{"formula": "La₂CdPdO₆", "sg": "#14", "xc": "ML-r²SCAN", "hole polaron mass [m_e]": 3.4}